Surrogate-model predictions for real and hypothetical materials.

With ML-DFT (r2SCAN), we obtain for a (202̄5)-oriented surface of Sc₃Mn₂P₆Rh₆ (R3̄m, no. 166) a work function φ of 4.19 eV.
Calculations on amorphous SiO2/HfO2 with an oxide layer of 75% Mo and 25% As with ML-DFT (r2SCAN) (remark: a learned potential made the glass; this method failed a lab check; the HfO2 is largely crystalline) yield a change in threshold voltage of -0.287 V.
Calculations on an Ag(111) contact to ML h-BN with ML-r²SCAN+rVV10 yield an unrelaxed work of adhesion of 0.41 J/m2.
With ML-DFT (r2SCAN), we obtain for the YGe–O-terminated diamond(001) interface a γ_int of -5.22 J/m2.
Calculations on a (101̄1)-oriented surface of Co₃Ni₂ (R3̄m, no. 166) with ML-DFT (r2SCAN) yield a work function φ of 4.63 eV.
With ML-r²SCAN, quasi-harmonic to first order, we obtain for AcLaTa₂O₈ (P3̄1m, no. 162) a direction-averaged linear expansion coefficient αL(300 K) computed with the r2SCAN functional of 6.0 ×10⁻⁶ K⁻¹.
With ML-r²SCAN+rVV10, we obtain for a-Ti₃₁Sr₃.₄O₆₅.₅ (remark: a learned potential made the glass) a Young's modulus of 113 GPa.
With ML-r²SCAN+rVV10 with HSE06 band edges, we obtain for the CaWO₄(001)/BaSnO₃(110) heterojunction, fit 2 a VBO (CaWO₄ relative to BaSnO₃) of -0.61 eV.